Surrogate-model predictions

Q: What does ML-HSE06 hybrid DFT give for the As_Al–Be_Al pair in sapphire (aluminum(III) oxide)?
A: The binding energy of the complex for neutral pair from neutral constituents (positive means attraction) is 3.37 eV.